Estimates for ideal, clean interfaces

Within ML-r²SCAN+rVV10, tetragonal dinickel boride (101) on top of cubic boron arsenide (110) (remark: this method failed a lab check: work of separation) is found to have a separation work of 2.47 J/m^2. Within ML-r²SCAN+rVV10, P6/mmm AlB2(10-12) on Fm-3m ScSe(100) is found to have a separation work of 1.9 J/m^2. hexagonal titanium monoselenide (10-10) on top of tetragonal Ta<sub>3</sub>B<sub>2</sub> (111) was studied in ML-r²SCAN+rVV10, where its separation work equals 2.76 J/m^2. Within ML-r²SCAN+rVV10, cubic sodium telluride (111) on top of tetragonal gold(I) iodide (001) is found to have a separation work of 0.25 J/m^2. Fm-3m Pb(100) on Fm-3m LiF(100) was studied in ML-r²SCAN+rVV10 (remark: this method failed a lab check: work of separation), where its separation work equals 0.24 J/m^2. monoclinic Ni<sub>3</sub>Sn<sub>4</sub> (001) on top of cubic indium arsenide (100) was studied in ML-r²SCAN+rVV10 (remark: this method failed a lab check: work of separation), where its separation work equals 1.63 J/m^2. orthorhombic nickel germanide (101) on top of cubic calcium fluoride (111) was studied in ML-r²SCAN+rVV10 (remark: this method failed a lab check: work of separation), where its separation work equals 0.34 J/m^2. Within ML-r²SCAN+rVV10, Pnma PtSi(100) on Pm-3m HoMg(100) is found to have a separation work of 3.84 J/m^2. Within ML-r²SCAN+rVV10, the bismuth (0001)–orthorhombic perovskite-structured lanthanum scandate (100) interface (remark: this method failed a lab check: a work of adhesion's change between two substrates) is found to have an ideal work of separation (W<sub>sep</sub>) of 0.44 J/m^2. orthorhombic cobalt monoboride (001) on top of 4H silicon carbide (0001)A was studied in ML-r²SCAN+rVV10 (remark: this method failed a lab check: work of separation), where its separation work equals 4.89 J/m^2. tetragonal tantalum arsenide (001) on top of trigonal CaMg<sub>2</sub>Bi<sub>2</sub> (0001) was studied in ML-r²SCAN+rVV10 (remark: this method failed a lab check: work of separation), where its separation work equals 1.92 J/m^2. the iridium (111)–rock salt-structured vanadium carbide (110) interface was studied in ML-r²SCAN+rVV10 (remark: this method has passed no lab check, and failed one on pairs that react), where its ideal work of separation (W<sub>sep</sub>) equals 5.15 J/m^2.